Q: What does ML-r²SCAN + spin-orbit coupling give for K10S3I4 in R3c, #161?
A: The valence-band spin-splitting coefficient α is 0.0709 eV Å.

Task: estimate the ML-r²SCAN + spin-orbit coupling result for PaInGa2BiS8 in Pm, #6.
Answer: valence-band spin-splitting coefficient α 0.0901 eV Å

Q: What does ML-r²SCAN + spin-orbit coupling give for LiPaBr6 in C2/m, #12?
A: The valence-band spin-splitting coefficient α is 0.0000 eV Å.

Task: estimate the ML-r²SCAN + spin-orbit coupling result for Fr2Li3F5 in Ibam, #72.
Answer: valence-band spin-splitting coefficient α 0.0000 eV Å

Task: estimate the ML-r²SCAN + spin-orbit coupling result for Li2CaSb2O7 in I4/mmm, #139.
Answer: valence-band spin-splitting coefficient α 0.0000 eV Å

Q: What does ML-r²SCAN + spin-orbit coupling give for C25H32N2O7 in P1?
A: The valence-band spin-splitting coefficient α is 0.0106 eV Å.

Task: estimate the ML-r²SCAN + spin-orbit coupling result for C4H14Na2O12P4 in C2/c.
Answer: valence-band spin-splitting coefficient α 0.0000 eV Å

Task: estimate the ML-r²SCAN + spin-orbit coupling result for Ba3BiO3F3 in C2/m, #12.
Answer: valence-band spin-splitting coefficient α 0.0000 eV Å

Q: What does ML-r²SCAN + spin-orbit coupling give for ScCuBiO4 in P21/m, #11?
A: The valence-band spin-splitting coefficient α is 0.0000 eV Å.

Q: What does ML-r²SCAN + spin-orbit coupling give for Rb6NaLi3Ag2O6 in P3, #143?
A: The valence-band spin-splitting coefficient α is 0.0655 eV Å.

Task: estimate the ML-r²SCAN + spin-orbit coupling result for Te6O11Cl2 in Cmcm, #63.
Answer: valence-band spin-splitting coefficient α 0.0000 eV Å

Task: estimate the ML-r²SCAN + spin-orbit coupling result for In2ThBr6 in Pnnm, #58.
Answer: valence-band spin-splitting coefficient α 0.0000 eV Å